# Machine-learning estimates (not calculations)

Within ML-r2SCAN on a learned potential's paths, Ca vacancy migration in CaWO4 [P2/c] (ion charge: 2, path: the easiest) is found to have an E_mig of 1.46 eV.